| crystal | space group | functional | S-wave velocity V$_S$ [km s⁻¹] |
|---|---|---|---|
| Sm$_5$AgSn$_3$ | P6$_3$/mcm | ML-r2SCAN | 2.09 |